Estimated by a model fitted to DFT

Calculations on the v_{Si}-v_{N} complex in β-Si3N4 with ML-estimated hybrid DFT (HSE06) (remark: shallow levels aren't counted) yield a (2-/3-) level's depth below the conduction band minimum of 3.04 eV. Calculations on the Mn_{i}-Be_{i} complex in zinc-blende AlAs with ML-estimated hybrid DFT (HSE06) (remark: shallow levels aren't counted) yield a donor ionization energy (+/0) of 0.46 eV. Calculations on the S_{C}-F_{C} complex in 4H-SiC [P63mc] with estimated hybrid DFT (HSE06) (remark: shallow levels aren't counted) yield a (0/-) level's depth below the conduction band minimum of 0.06 eV. With ML-hybrid DFT (HSE06), we obtain for the In_{Mo}-Hf_{Mo} complex in molybdenite (MoS2) [P63/mmc] (remark: shallow levels aren't counted) a (2-/3-) level's depth below the conduction band minimum of 0.46 eV.